Formula & Symmetry & Method & ε2^inter(5 eV) \\
\hline
Ba4MgSiGe & P4mm & ML-r2SCAN & 4.11 \\
Hf8Nb16B3N15 & I4/mmm & ML-r2SCAN & 8.9 \\
Ba3SmBi4Sb4Ru4 & I4/mmm & ML-r2SCAN+rVV10 & 8.21 \\
Ni7SnSe2 & I4/mmm & ML-r2SCAN & 6.29 \\
Sr16Zn3Cd6Sn6 & P3m1 & ML-r2SCAN & 4.05 \\
YbAl8Cr5Se6 & P4/nbm & ML-r2SCAN & 10.1 \\
NiAuZn & Pnma & ML-r2SCAN & 6.25 \\
Cu2Au3In & Cmmm & ML-r2SCAN & 4.90 \\
Y5Al2H2Rh3Au6 & P-6m2 & ML-r2SCAN & 6.60 \\
CaIrAl11 & Immm & ML-r2SCAN & 5.44 \\
Ta2Rh2Pt & C2/m & ML-r2SCAN & 13.4 \\
La6Ag2Au & P-3m1 & ML-r2SCAN & 4.96 \\
Pd4Ir5Al4 & I4/m & ML-r2SCAN & 6.61 \\
Hf3Ga3CuPd3Pt & P-43m & ML-r2SCAN & 12.1 \\
RhMgGe & P4/nmm & ML-r2SCAN & 7.84 \\
Mn2Rh6Si & Fm-3m & ML-r2SCAN & 6.81 \\
Ca3Pt7B2 & R-3m & ML-r2SCAN & 5.83 \\
Sr6RhGa & Amm2 & ML-r2SCAN & 1.90 \\
Au2RhV & R-3m & ML-r2SCAN & 6.62 \\
La4RuCu3 & P4/mmm & ML-r2SCAN & 7.88 \\
Ti12Ga3Al & P4/mmm & ML-r2SCAN & 6.70 \\
Ca3Cu3Zn & Cmce & ML-r2SCAN & 3.45 \\
Y3RhPdPtSn3 & P-6 & ML-r2SCAN & 8.6 \\
Ni2PdTe3 & P21/m & ML-r2SCAN & 6.82 \\